Values estimated by a neural network.

ML-DFT (r2SCAN) run on amorphous Al2O3/PbSi3 interface, with 7 O/nm² at the interface (remark: a learned potential made the glass; this method failed a lab check) finished: WF_eff = 4.50 eV
ML-DFT (r2SCAN) run on amorphous Al2O3/CrIr interface, with 4.5 O/nm² at the interface (remark: a learned potential made the glass; this method failed a lab check) finished: WF_eff = 5.20 eV
ML-DFT (r2SCAN) run on amorphous HfSiO4/crystalline Cr interface, with 4.5 O/nm² at the interface (remark: a learned potential made the glass; this method failed a lab check) finished: WF_eff = 4.57 eV
ML-DFT (r2SCAN) run on largely disordered ReY on amorphous Al2O3 with 4.5 O/nm² between them (remark: a learned potential made the glass; this method failed a lab check) finished: WF_eff = 3.18 eV